According to ML-r2SCAN+rVV10 shifted to the HSE06 gap, ordered Mg0.5Zn0.5Te (P3m1, #156) has a real part of the complex refractive index at 589 nm of 2.73.
According to ML-r2SCAN+rVV10, Cs2HgPo (Fm-3m, #225) has a shear-wave speed c_s of 1.145 km/s.
At the ML-r2SCAN+rVV10 level, K3LaSc2Te6 (C2/m, #12) shows a Young's modulus of 48.8 GPa.
According to ML-r2SCAN meta-GGA, BiCu2SbS4 (Pmn2_1, #31) has a Young's modulus of 57 GPa.
At the ML-r2SCAN+rVV10 with HSE06 band edges level, a vacancy on the Cl sublattice (V_Cl) in Sr3AsCl3 (P1, #1) (under the most favorable growth conditions for the defect) (remark: further charges may be stable) shows a formation energy (charge 0, Fermi level at VBM) of 0.79 eV.
According to ML-r2SCAN meta-GGA, Ca5MgZn6 (Cmmm, #65) has a DOS(E_F) of 0.560 per eV per atom.
At the ML-r2SCAN meta-GGA level, Mn9Zn2Ga3Ru3Pt10 (P2) shows a Young's modulus of 199 GPa.
At the ML-r2SCAN+U+rVV10 level, the (101) surface plane of Cs2CoCl4 (cesium tetrachlorocobaltate) (Pnma, #62) shows an offset of occupied surface levels above the VB edge of 0.70 eV.